Task: estimate the ML-r2SCAN+rVV10 result for Ni8H16Ag2Cl8Pt in P-1.
Answer: average electron effective mass 7.3 m0

Q: What does ML-r2SCAN+rVV10 give for Hf₁₃.₁Ta₈.₁Nb₇.₅La₂.₅O₆₈.₈ glass (remark: a learned potential made the glass)?
A: The per-atom formation energy is -3.33 eV atom⁻¹.

Q: What does ML-DFT-HSE06 give for the (011) face of Ba2SiTe2O2 in P21/m, #11 (from the bulk band edges)?
A: The E_vac − E_VBM is 4.50 eV.

Task: estimate the ML-DFT-HSE06 result for Ca2LaGa3PbSi2O14 in C2, #5.
Answer: static dielectric constant κ 18.1

Q: What does ML-r2SCAN+rVV10 with HSE06 band edges give for PtSe2 monolayer in contact with VN(100) (remark: this method failed a lab check)?
A: The Ec − EF at the interface is 0.52 eV.

Q: What does ML-r2SCAN+rVV10 give for Sc2Si2Se in R-3m, #166?
A: The modulus of rigidity is 52 GPa.

Task: estimate the ML-RPBE result for the (122) face of Co6Ge2B in Amm2, #38.
Answer: RPBE-calculated hydrogen adsorption energy ΔE_H* -0.55 eV

Q: What does ML-r2SCAN+rVV10 with HSE06 band edges give for a film of HoTe(100) (Fm-3m) on LiTaO3(11-20) (R3c) (remark: this method failed a lab check; 4f levels left out)?
A: The Ec − EF at the interface is 0.33 eV.

Task: estimate the ML-DFT-r2SCAN result for La3Mn3Si2 in P-3, #147.
Answer: modulus of rigidity 32.3 GPa

Task: estimate the ML-DFT-r2SCAN result for CuAu5Si in P4/mmm.
Answer: estimated E_gap 0.00 eV

Q: What does an ML model of a learned potential give for a-Ga9S38Si9Te44?
A: The ρ is 4.14 g/cm3.

Task: estimate the ML-DFT-r2SCAN result for Li3Ru17 in P-6m2, #187.
Answer: modulus of rigidity 112 GPa

Q: What does ML-r2SCAN+rVV10 give for KTh2Sb3 in C2221, #20?
A: The estimated E_gap is 0.48 eV.

Task: estimate the ML-r2SCAN+rVV10 result for ordered Mg0.5Zn1.5NI in Pmm2, #25.
Answer: average electron effective mass 0.215 m0

Q: What does ML-r2SCAN+U+rVV10 give for the (11-20) surface of Ta2W2O11 in R-3m?
A: The surface energy per unit area is 0.92 J/m².

Q: What does ML-DFT-r2SCAN give for ZrC on AlGaSb2(110)?
A: The interface energy E_int is 0.72 J/m².

Task: estimate the ML-DFT-r2SCAN result for Li4CaO3 in R-3m, #166.
Answer: static dielectric constant κ 10.7

Q: What does ML-r2SCAN+rVV10 give for Im-3m Na(110) on I4/mcm TlInSe2(100), fit 4 (remark: this method failed a lab check)?
A: The work of separation is 0.76 J/m².

Task: estimate the ML-r2SCAN+rVV10 with HSE06 band edges result for Mo(110) on a Pb-terminated PbTiO3(100) substrate.
Answer: Ec − EF at the interface 0.69 eV

Task: estimate the ML-DFT-r2SCAN result for Rh3Au on a-ZrO2 (remark: a learned potential made the glass).
Answer: unrelaxed work of separation 1.21 J/m²

Task: estimate the ML-r2SCAN+rVV10 result for YZrAsS5 in P63mc, #186 (temp. 300 K).
Answer: monoisotopic lattice thermal conductivity 2.35 W/mK

Q: What does ML-r2SCAN+rVV10 give for the (100) face of ordered SiTe1.5Se0.5 in I-4, #82?
A: The E_vac − E_VBM is 5.40 eV.

Q: What does ML-DFT-r2SCAN give for Fe6GaN in R-3?
A: The modulus of rigidity is 68 GPa.

Task: estimate the ML-DFT-r2SCAN result for Cu dissolved in Ti at 600 K.
Answer: Gibbs free energy of grain boundary segregation -0.40 eV